# Properties predicted by machine learning for materials that may not exist

Ca3S7Th [Imm2] by ML-r²SCAN+rVV10 -> bulk modulus 58 GPa
Ca2Mg3Zn14(10-11) surface [R-3m] by ML-DFT-r2SCAN -> work function 3.7 eV
R-3m LaCuO2(01-12) on Fm-3m CeO2(110) by ML-r²SCAN+rVV10 with HSE06 band edges -> valence offset (film less substrate) 1.3 eV
crystalline V3GaN4 on amorphous ZrO2 by ML-DFT-r2SCAN (remark: a learned potential made the glass; this method failed a lab check) -> effective work function 3.8 eV
HgCdS (Hg fraction 0.5)/MgSSe (Se fraction 0.1875) heterojunction on GaAs(001) by ML-HSE06 + SOC (remark: this method failed a lab check) -> electron barrier from the first layer into the second 1.7 eV
Mg2P2Ru5Si(110) surface [P4/mbm] by ML-DFT-r2SCAN -> surface energy 1.9 J/m²
AlScY [P63/mmc] by ML-DFT-r2SCAN -> predicted band gap 0.0 eV
Hg solute in Au at 800 K by ML-DFT-r2SCAN -> free energy of segregation to grain boundaries -0.3 eV
Ba2La3ScBi4 [Pmm2] by ML-DFT-r2SCAN (remark: without LO-TO splitting) -> top optical phonon 161 cm⁻¹
SrGaSiPd [F-43m] by ML-DFT-r2SCAN -> predicted band gap 0.0 eV
Cl9Nb2S4Tl5 [P-62c] by ML-r²SCAN+rVV10 -> mean electron mass 4 electron masses
ordered K0.5Rb0.5BO2 [R-3c] by ML-DFT-r2SCAN -> electronic permittivity 2.3